Rough figures, taken from calculations and perturbed at random

Al2O3 [C2/m], Ga migration by the vacancy mechanism, θ-phase, on Al's site, paired with a vacancy of Al, charge -3
functional: approximate HSE06
kinetic barrier to long-range diffusion (along [0 1 0]): 2.45 eV

SiO2, interstitial Br atom, q = +1, α-quartz
functional: approximate HSE06
migration enthalpy (along [0 0 1]): 0.14 eV

AlAs [F-43m], +1 state of H atom at an interstitial site, zinc-blende
functional: approximate HSE06
kinetic barrier to long-range diffusion (in all three dimensions): 0.53 eV

wurtzite GaN, +1 state of Co(i), unpaired electrons: 2
functional: approximate r2SCAN
migration barrier (within the (0 0 1) plane): 0.74 eV

ZnS [F-43m], Al_Zn–V_Zn pair, q = -1, zinc-blende
functional: approximate HSE06
long-range migration barrier (in all three dimensions): 1.5 eV

hafnon, HfSiO4, +3 state of diffusing Mn interstitials, unpaired electrons: 4
functional: approximate r2SCAN
migration enthalpy (along [0 0 1]): 0.32 eV

polar orthorhombic HfO2, +1 state of H_i
functional: approximate HSE06
rate-limiting migration barrier (along [0 0 1]): 0.89 eV

Mo [Im-3m], F_int, bcc
functional: approximate r2SCAN
migration barrier (in all three dimensions): 0.31 eV

wurtzite BeO, interstitial Cl with charge +1
functional: approximate r2SCAN
migration barrier (within the (0 0 1) plane): 1.68 eV

GaAs [F-43m], Mg substituting Ga and migrating via a Ga vacancy carrying total charge -4, zinc-blende
functional: approximate HSE06
remark: The guest and the vacancy have formal charges of one sign, so they may repel, and be kept together only by the definition; In r2SCAN a form with the empty site further from the guest, or the host further rearranged, lies up to 0.2 eV below the lowest compact form; The r2SCAN search in 216 sites also met a path whose top is at only about 1.8 eV
hopping barrier for long-range diffusion (in all three dimensions): 2.15 eV

monoclinic ZrO2, C on interstitial sites with charge +4
functional: approximate r2SCAN
activation energy for migration (along [0 0 1]): 0.89 eV

wurtzite ZnO, Ga(i), q = +3
functional: approximate r2SCAN
remark: In r2SCAN a form with the displaced host atom further from the guest, or the host further rearranged, lies up to 0.3 eV below the lowest compact form
long-range migration barrier (within the (0 0 1) plane): 1.38 eV

CdTe [F-43m], interstitial Ti diffusion, zinc-blende, charge +1, unpaired electrons: 3
functional: approximate r2SCAN
remark: The search reached its limit of time before it had tried every likely hop, so a lower path is likelier than usual
kinetic barrier to long-range diffusion (in all three dimensions): 0.69 eV

GaP, +1 state of interstitial In, zinc-blende
functional: approximate r2SCAN
hopping barrier for long-range diffusion (in all three dimensions): 1.23 eV

InGaZnO4 [P2/m], mobile interstitial As in charge state +3, ordered crystalline
functional: approximate r2SCAN
activation energy for migration (along [0 1 0]): 1.53 eV

AlN [P63mc], interstitial Mo [+2], wurtzite, unpaired electrons: 2
functional: approximate r2SCAN
migration barrier (within the (0 0 1) plane): 2.37 eV

silicon, -1 state of Si-site Sb with an adjacent Si vacancy
functional: approximate r2SCAN
migration enthalpy (in all three dimensions): 1.3 eV

diamond, -1 state of mobile interstitial F
functional: approximate r2SCAN
remark: r2SCAN's barrier changed by -0.70 eV from the smaller supercell to the larger, so it may not be converged in the cell's size; At the highest saddle the closed shell isn't the lowest electronic state
kinetic barrier to long-range diffusion (in all three dimensions): 0.61 eV

orthorhombic NiSi, Cu_Ni + V_Ni complex
functional: approximate r2SCAN
migration barrier (along [0 1 0]): 2.75 eV

cubic BN, F in interstitial configuration in charge state +1
functional: approximate r2SCAN
remark: r2SCAN's barrier changed by +0.38 eV from the smaller supercell to the larger, so it may not be converged in the cell's size
diffusion barrier (in all three dimensions): 1.27 eV